Surrogate-model predictions for possibly hypothetical materials (not first-principles results).

Calculations on CaIn4GeS8 (space group R3m) with ML-r²SCAN+rVV10 yield an elastic constant (C33) of 84 GPa.

Calculations on Li4Hf2MnPbS8 (space group C2/c) with ML-r²SCAN+rVV10 yield an elastic constant (C33) of 99 GPa.

Calculations on Ta3CoBi (space group Cmcm, orthorhombic) with ML-r2SCAN yield an elastic constant (C33) of 236 GPa.

Calculations on Y2CoAl8 (space group P2/m, monoclinic) with ML-r2SCAN yield an elastic constant (C33) of 186 GPa.

With ML-r2SCAN, we obtain for Ti4ZnCe (space group C2/m, monoclinic) an elastic constant (C33) of 141 GPa.

Calculations on FeCoAl5 (space group P4/mmm, tetragonal) with ML-r2SCAN yield an elastic constant (C33) of 206 GPa.

Calculations on CaY11 (space group P6/mmm, hexagonal) with ML-r2SCAN yield an elastic constant (C33) of 72 GPa.

Calculations on Nb3Co2Al4 (space group P-3m1, trigonal) with ML-r2SCAN yield an elastic constant (C33) of 314 GPa.